Machine-learning estimates, not calculations

estimated DFT-HSE06 gives the complex formed by Si-site Sc and C-site Sc in 4H-carborundum a pairing energy (Sc_C^1- + Sc_Si^1- → (Sc_C-Sc_Si)^2-, energy cost of separating the pair) of -0.32 eV. surrogate DFT-HSE06 gives the complex formed by Al-site Li and Al-site Ge in α-aluminum(III) oxide (space group R-3c, #167) (remark: shallow levels aren't counted) a transition level (1-/3-) above Ev of 6.52 eV. ML-predicted DFT-HSE06 predicts that the complex formed by a F interstitial and a Cr interstitial in elemental silicon-I (remark: shallow levels aren't counted) has a transition level (2+/0) above Ev of 0.24 eV. estimated DFT-HSE06 gives C on Ca's site next to Y on Ca's site in CaF2 (space group Fm-3m) a pairing energy (C_Ca^3+ + Y_Ca^1+ → (C_Ca-Y_Ca)^4+, energy cost of separating the pair) of -0.54 eV. ML-predicted DFT-HSE06 predicts that the complex formed by a Mn interstitial and a Li interstitial in monoclinic hafnium(IV) oxide (space group P21/c, #14) has a pairing energy (Li_i^1+ + Mn_i^1+ → (Li_i-Mn_i)^2+, energy cost of separating the pair) of -0.02 eV. surrogate DFT-HSE06 predicts that the complex formed by a C interstitial and Sc-site Ti in bixbyite scandium sesquioxide (remark: shallow levels aren't counted) has a triple acceptor level (2-/3-) above Ev of 5.6 eV. ML-predicted DFT-HSE06 gives interstitial Cu (Cu_i) diffusion in bulk 2H-tungsten(IV) selenide (+2 charge state) a migration barrier of 0.65 eV. surrogate DFT-HSE06 predicts that Li on Ga's site next to interstitial Cu in wurtzite GaN (space group P63mc) has a pairing energy (Fermi level in the middle of the gap, energy cost of separating the pair) of 2.5 eV. surrogate DFT-HSE06 predicts that the complex formed by Si-site P and Si-site Li in β-trisilicon tetranitride has a pairing energy (Li_Si^3- + P_Si^1- → (Li_Si-P_Si)^4-, energy cost of separating the pair) of -0.61 eV. ML-estimated DFT-HSE06 predicts that the complex formed by a Fe interstitial and Ge-site Si in α-quartz germanium(IV) oxide has a pairing energy (Si_Ge^0 + Fe_i^2+ → (Si_Ge-Fe_i)^2+, energy cost of separating the pair) of 0.06 eV. ML-estimated DFT-HSE06 gives the complex formed by Zr on the O site and Zr-site Ta in monoclinic zirconium(IV) oxide (space group P21/c, #14) a pairing energy (neutral pair from neutral constituents, energy cost of separating the pair) of 1.21 eV. ML-estimated DFT-HSE06 predicts that Nb on Mo's site next to Zr on Mo's site in 2H-MoS2 (space group P63/mmc) has a pairing energy (Fermi level in the middle of the gap, energy cost of separating the pair) of -0.96 eV. surrogate DFT-HSE06 predicts that the complex formed by a Na interstitial and Ti-site As in anatase (titanium(IV) oxide) (remark: shallow levels aren't counted) has a transition level (2+/0) above Ev of 3.22 eV. estimated DFT-HSE06 predicts that the complex formed by Al-site Zn and Al-site Ta in wurtzite aluminium nitride (space group P63mc, #186) has a pairing energy (neutral pair from neutral constituents, energy cost of separating the pair) of 4.17 eV. estimated DFT-HSE06 predicts that the complex formed by a Cu interstitial and O-site S in hexagonal lanthanum sesquioxide has a pairing energy (S_O^2+ + Cu_i^1+ → (S_O-Cu_i)^3+, energy cost of separating the pair) of 0.15 eV. ML-estimated DFT-HSE06 predicts that the complex formed by a Be interstitial and Zn-site Ag in zincite (zinc monoxide) has a pairing energy (neutral pair from neutral constituents, energy cost of separating the pair) of 3.1 eV. ML-predicted DFT-HSE06 predicts that the complex formed by Hf-site La and Hf-site Ca in hafnium zirconate (HfZrO4) (space group Pc, #7) (chemically ordered alloy) has a pairing energy (neutral pair from neutral constituents, energy cost of separating the pair) of 0.62 eV. ML-predicted DFT-HSE06 gives the complex formed by B-site Li and B-site Al in boron nitride (BN) (space group F-43m, #216) (remark: shallow levels aren't counted) a double acceptor level (1-/2-) above Ev of 2.01 eV. ML-predicted DFT-r2SCAN predicts that Cu migration by the interstitial mechanism in Ge (space group Fd-3m) (diamond-cubic, charge 0) has a migration barrier of 0.11 eV. ML-estimated DFT-HSE06 predicts that the complex formed by Si-site In and Hf-site As in zircon-type hafnium(IV) silicate has a pairing energy (As_Hf^1+ + In_Si^1- → (As_Hf-In_Si)^0, energy cost of separating the pair) of 1.04 eV. estimated DFT-HSE06 gives the complex formed by In-site Al and Ga-site Ag in indium gallium zinc oxide (InGaZnO4) (space group P2/m, #10) (chemically ordered alloy) a pairing energy (Fermi level at the conduction band minimum, energy cost of separating the pair) of 0.2 eV. ML-estimated DFT-HSE06 predicts that the complex formed by O-site Se and O-site N in periclase (magnesium monoxide) (remark: shallow levels aren't counted) has a donor level (1+/0) above Ev of 1.89 eV. surrogate DFT-r2SCAN gives interstitial Ge (Ge_i) diffusion in zinc-blende indium monophosphide (neutral) a migration barrier of 0.85 eV. ML-estimated DFT-r2SCAN predicts that interstitial I (I_i) diffusion in zinc-blende gallium monophosphide (-1 charge state) has a migration barrier of 1.02 eV.